formula	symmetry	method	remark	result
La10Al11CrGe9Ru3	P2/c	ML-r2SCAN meta-GGA	-	E_f -0.73 eV/atom
Sc7O6N3	P-31m	ML-r2SCAN meta-GGA	without LO-TO splitting	highest phonon wavenumber at q = 0 (without LO–TO splitting) 704 cm⁻¹
ordered Mg2Ga0.5Al0.5	P-3m1	ML-r2SCAN meta-GGA	-	E_f -0.02 eV/atom
Ca2MnAlSe5	Cmc21	ML-r2SCAN meta-GGA	-	E_f -1.47 eV/atom